Output of a DFT surrogate (not calculations):

Crystal  Space group  System  Functional  Defect formation enthalpy ΔH_f [eV]
HfTaNb2  P4/mmm  neutral Nb vacancy (V_Nb), Nb-rich  ML-DFT-r2SCAN  2.4